Values estimated by a neural network for possibly hypothetical materials (not first-principles results):

formula & symmetry & theory & bulk modulus under hydrostatic loading [GPa] \\
\hline
TiGe2Se4 & Pbam & ML-r2SCAN & 18 \\
Lu$_{2}$CoGe$_{2}$ & #12 & ML-r2SCAN & 102 \\
MnInRh$_{8}$ & #139 & ML-r2SCAN & 223 \\
Pd6BiY2Se3 & C2/m & ML-r2SCAN+rVV10 & 96 \\
Sc$_{2}$GaRu$_{3}$ & #65 & ML-r2SCAN & 170 \\
La$_{3}$Ca$_{2}$Sn$_{7}$ & #166 & ML-r2SCAN & 50 \\
NiIr3Sc2 & P-3m1 & ML-r2SCAN & 208 \\
Sr$_{3}$CaLa$_{2}$Te$_{6}$ & #12 & ML-r2SCAN+rVV10 & 44 \\
V$_{2}$Ga$_{3}$Al$_{4}$ & #12 & ML-r2SCAN & 108 \\
Gd2Ho3B10Au6C2 & I4/mmm & ML-r2SCAN & 157 \\
Zr$_{5}$Ni$_{2}$Bi & #140 & ML-r2SCAN & 112 \\
Ca$_{3}$PbTe$_{4}$ & #47 & ML-r2SCAN & 41 \\